Ca$_3$SnSe$_4$ (Cmmm) / ML-DFT-HSE06 / estimated band gap E$_g$: 2.4 eV
BaNb2O6 (P4/mmm) / ML-G0W0 with spin-orbit coupling / estimated band gap E$_g$: 3.0 eV
ZnSnB$_6$SbAsN (Pnnm) / ML-GW (G0W0@HSE06) / estimated band gap E$_g$: 1.2 eV
BiMnGeO$_5$ (C2/c) / ML-DFT-HSE06 / estimated band gap E$_g$: 3.0 eV
SrWN$_2$ (P$\bar{6}$m2) / ML-DFT-HSE06 / estimated band gap E$_g$: 0.1 eV
Y$_3$ThGe$_3$ (R3c) / ML-DFT-HSE06 / estimated band gap E$_g$: 0.0 eV
Sc$_3$NSe$_3$ (P4$_1$) / ML-DFT-HSE06 / estimated band gap E$_g$: 1.9 eV
Hg8Pr15LuO32 (R-3m) / ML-DFT-HSE06 (remark: 4f levels left out) / estimated band gap E$_g$: 3.5 eV
NaLiCa$_3$MgSi$_2$N$_6$ (C2/m) / ML-DFT-HSE06 / estimated band gap E$_g$: 3.9 eV
HfTiO4 (I41/a) / ML-GW (G0W0@r2SCAN) / estimated band gap E$_g$: 5.3 eV
Rb2LaNb2O7Cl (P4/mmm) / ML-DFT-HSE06 / estimated band gap E$_g$: 3.0 eV
Na5TlO4 (Pbca) / ML-DD-r2SCANH with spin-orbit coupling / estimated band gap E$_g$: 3.9 eV